Surrogate-model predictions

| Crystal | System | Theory | Remark | (+2/+1) thermodynamic transition level above the valence band edge [eV] |
|---|---|---|---|---|
| monoclinic ZrO2 | (Ta_{Zr}–Ba_{Zr}) defect complex | surrogate HSE | shallow levels aren't counted | 0.54 |
| sinoite (Si2N2O) | (Na_{i}–C_{O}) defect complex | ML-predicted HSE | shallow levels aren't counted | 0.12 |